Estimates for ideal, clean interfaces

ML-r2SCAN+rVV10 run on Cu(111) coating on Mo2C(111) (remark: this method has passed no lab check, and failed one on pairs that react) finished: work of separation = 3.09 J/m²
ML-r2SCAN+rVV10 run on Pm-3m HoTl(100) on P4/mmm CuAu(001) finished: work of separation = 3.54 J/m²
ML-r2SCAN+rVV10 run on LaH2(111)/Er(0001) finished: work of separation = 1.75 J/m²
ML-r2SCAN+rVV10 run on La(001) coating on Ta2C(0001) (remark: this method has passed no lab check, and failed one on pairs that react) finished: work of separation = 2.95 J/m²
ML-r2SCAN+rVV10 run on CaTiO3(001)/CaNb2O6(010) finished: work of separation = 1.33 J/m²
ML-r2SCAN+rVV10 run on Be(0001) on LiAlO2(100) (γ-LiAlO2 structure) (remark: this method failed a lab check: a work of adhesion's change between two substrates) finished: work of separation = 0.45 J/m²
ML-r2SCAN+rVV10 run on MgAu(110)/LaPt2(100) finished: work of separation = 2.32 J/m²
ML-r2SCAN+rVV10 run on HoTl(100)/TbHg(100) finished: work of separation = 3.31 J/m²
ML-r2SCAN+rVV10 run on BaPd(010)/BaF2(110) (remark: this method failed a lab check: work of separation) finished: work of separation = 0.67 J/m²
ML-r2SCAN+rVV10 run on P21/c LaVO4(010) on I-42d MgGeAs2(110) finished: work of separation = 0.9 J/m²
ML-r2SCAN+rVV10 run on Pt3Si(10-1)/YMg(100) finished: work of separation = 4.26 J/m²
ML-r2SCAN+rVV10 run on LaS(100)/InGaSb2(001) [zincblende (100)] (remark: this method failed a lab check: work of separation) finished: work of separation = 1.28 J/m²
ML-r2SCAN+rVV10 run on TaN(10-11) (P-62m)/Hf5Si3(10-10) finished: work of separation = 3.81 J/m²
ML-r2SCAN+rVV10 run on AlB2(10-12)/hexagonal Co(10-11) finished: work of separation = 3.61 J/m²
ML-r2SCAN+rVV10 run on NbTe4(110)/ScRh3(110) finished: work of separation = 2.17 J/m²
ML-r2SCAN+rVV10 run on Pd7Se2(10-1)/tetragonal HfO2(100) (remark: this method failed a lab check: work of separation) finished: work of separation = 1.23 J/m²